Surrogate-model predictions for real and hypothetical materials (not simulated directly):

When Br on Se's site in InSe (space group P63/mmc) is calculated with ML-r2SCAN+rVV10 with HSE06 band edges (remark: further charges may be stable), the (+/0) charge transition level above the VBM is 1.17 eV.
When glassy Ge₂₀Sb₄Se₃₂Te₄₄ is calculated with ML-r2SCAN with HSE06's shift (remark: a learned potential made the glass; this method failed a lab check), the estimated Tauc gap energy E_T is 0.92 eV.
When Hf₆Sc₅N₁₁ (space group R3̄) is calculated with ML-r2SCAN+D4, the bulk elastic modulus is 246 GPa.
When Zr₃Ir (space group I4̄2m) is calculated with ML-r2SCAN, the resistivity ρ at 300 K is 257 micro-ohm cm.
We ran ML-HSE06 on C₃H₈NO₅P (space group P2₁/c) and found that its estimated E_g is 6.95 eV.
We ran ML-r2SCAN with HSE06's shift on glassy 90.1SiO₂-9.9K₂O (mol%) (remark: a learned potential made the glass; this method failed a lab check) and found that its estimated Tauc gap energy E_T is 6.79 eV.
We ran ML-HSE06 on BiIO₃(100) surface (space group Pnma) (from the bulk band edges) and found that its valence band maximum below the vacuum level is 6.27 eV.
When La₄Sc₂TaAl₆Pd₁₇ (space group Cm) is calculated with ML-r2SCAN, the bulk elastic modulus is 118 GPa.
When the Sc(0001)/1L phosphorene junction is calculated with ML-r2SCAN+rVV10 with HSE06 band edges (remark: this method failed a lab check), the electron Schottky barrier is 0.79 eV.
We ran ML-r2SCAN on Tm₂CdAu₅(111) surface (space group P4/mmm) and found that its specific surface energy is 1.09 J m⁻².
We ran ML-r2SCAN with HSE06 band edges on ScNi on 4H-SiC(000-1) (remark: this method failed a lab check) and found that its electron Schottky barrier is 1.35 eV.
When HfRuIn (space group I4mm) is calculated with ML-r2SCAN, the shear elastic modulus is 70 GPa.
When Co₃GaSn₂(101̄0) surface (space group P6/mmm) is calculated with ML-r2SCAN, the workfunction is 4.41 eV.
We ran ML-HSE06 with spin–orbit coupling on Al₀.₅₆₂₅Ga₀.₄₃₇₅As₀.₈₁₂₅P₀.₁₈₇₅/In₀.₁₂₅Al₀.₄₃₇₅Ga₀.₄₃₇₅P, pseudomorphic on In₀.₃₇₅Al₀.₆₂₅P(001) (remark: this method failed a lab check) and found that its electron barrier from Al₀.₅₆₂₅Ga₀.₄₃₇₅As₀.₈₁₂₅P₀.₁₈₇₅ into In₀.₁₂₅Al₀.₄₃₇₅Ga₀.₄₃₇₅P is -0.23 eV.
We ran ML-r2SCAN on Al₇Fe₈Ag (space group C2/c) and found that its bulk elastic modulus is 127 GPa.
We ran ML-r2SCAN+rVV10 on indium sesquioxide(001) surface (space group I4/mmm) and found that its valence band maximum below the vacuum level is 6.75 eV.